According to ML-r²SCAN+U and HSE06, Li2ZnSiO4 (space group Pmn21) has a reflectivity below the band gap of 0.0627.